## Ba4P6O19 (P-1), C incorporated on the O sublattice
ML-DD-RSH-CAM results
remark: further charges may be stable
(+1/0) CTL above the VBM: 4.42 eV

## Cs3SbIF16 (P-1), O incorporated on the Sb sublattice
ML-DD-RSH-CAM results
remark: further charges may be stable
(+1/0) CTL above the VBM: 2.65 eV

## GeO2 (germania) (Pbcn), Fe incorporated on the Ge sublattice
ML-r2SCAN with HSE06 band edges results
remark: further charges may be stable
(+1/0) CTL above the VBM: 1.19 eV

## Ag2PbGeS4 (Ama2), interstitial H atom
ML-HSE06 results
remark: further charges may be stable
(+1/0) CTL above the VBM: 1.49 eV

## Ca4GeP4 (P4_2/nmc), La incorporated on the Ca sublattice
ML-r2SCAN with HSE06 band edges results
remark: further charges may be stable
(+1/0) CTL above the VBM: 0.77 eV

## Ag2O3 (silver(III) oxide) (Fdd2), Cl incorporated on the O sublattice
ML-r2SCAN with HSE06 band edges results
remark: further charges may be stable
(+1/0) CTL above the VBM: 1.57 eV

## HgGa4Sb4Te (R3m), La incorporated on the Hg sublattice
ML-HSE06 results
remark: further charges may be stable
(+1/0) CTL above the VBM: 0.54 eV

## K2PrSbS4 (P-1), F on S's site
ML-DD-RSH-CAM results
remark: further charges may be stable; 4f levels left out
(+1/0) CTL above the VBM: 2.09 eV

## In3FeO6 (R-3), Mg on Fe's site
ML-DD-RSH-CAM results
remark: further charges may be stable
(+1/0) CTL above the VBM: 0.99 eV

## CsAs2Se3 (Pnma), Br incorporated on the Se sublattice
ML-HSE06 results
remark: further charges may be stable
(+1/0) CTL above the VBM: 1.30 eV

## Zn3P2S8 (I-4m2), P vacancy
ML-HSE06 results
remark: further charges may be stable
(+1/0) CTL above the VBM: 1.69 eV

## CaB2 (Pnma), B vacancy
ML-HSE06 results
remark: further charges may be stable
(+1/0) CTL above the VBM: 0.68 eV

## Na2S (Fm-3m), Fe on Na's site
ML-HSE06 results
remark: further charges may be stable
(+1/0) CTL above the VBM: 2.73 eV

## Bi2O(PO4) (P-1), interstitial H atom
ML-DD-RSH-CAM results
remark: further charges may be stable
(+1/0) CTL above the VBM: 2.76 eV

## Ca3Si2As4 (C2/c), Te on As's site
ML-r2SCAN+rVV10 with HSE06 band edges results
remark: further charges may be stable
(+1/0) CTL above the VBM: 1.40 eV

## TiO2 (titanium dioxide) (P4_2/mnm), Nb incorporated on the Ti sublattice
ML-r2SCAN with HSE06 band edges results
remark: further charges may be stable
(+1/0) CTL above the VBM: 3.12 eV